Values estimated by a neural network for possibly hypothetical materials (not simulated directly).

When ZrCdAu [Imm2] is calculated with ML-r2SCAN, the interband ε_2 at 0.75 eV is 30.4. When SnCu7 [Fm-3m] is calculated with ML-r2SCAN, the interband ε_2 at 0.75 eV is 62. We ran ML-r2SCAN on ZrAuTi [P-6m2] and found that its interband ε_2 at 0.75 eV is 44.4. We ran ML-r2SCAN on La3YGa14Pt2 [P-4m2] and found that its interband ε_2 at 0.75 eV is 47.3. We ran ML-r2SCAN on RuAl3 [C2/m] and found that its interband ε_2 at 0.75 eV is 12.4. When Mo2Rh3Si [P63/mmc] is calculated with ML-r2SCAN, the interband ε_2 at 0.75 eV is 62. When MgZr3W2 [P4/mmm] is calculated with ML-r2SCAN, the interband ε_2 at 0.75 eV is 47.1. We ran ML-r2SCAN on Ba2Au5Ga5 [Amm2] and found that its interband ε_2 at 0.75 eV is 49.2. When LiCaZnSn [F-43m] is calculated with ML-r2SCAN, the interband ε_2 at 0.75 eV is 8.7. We ran ML-r2SCAN on CaY2Mg3GaNi2 [Cc] and found that its interband ε_2 at 0.75 eV is 52. We ran ML-r2SCAN on Ba2Y6Si12Pd3Pt [P4mm] and found that its interband ε_2 at 0.75 eV is 33.7. When La2GaZn4Pd3 [P-4m2] is calculated with ML-r2SCAN, the interband ε_2 at 0.75 eV is 59. We ran ML-r2SCAN+rVV10 on La4CIn2 [I4/mmm] and found that its interband ε_2 at 0.75 eV is 32.5. When La2IrGa8 [P4/mmm] is calculated with ML-r2SCAN, the interband ε_2 at 0.75 eV is 48.8. We ran ML-r2SCAN on Mg4Sc6AlCuAg3 [C2/m] and found that its interband ε_2 at 0.75 eV is 50.0. We ran ML-r2SCAN on Sc3Ag2Pt7 [R-3m] and found that its interband ε_2 at 0.75 eV is 60.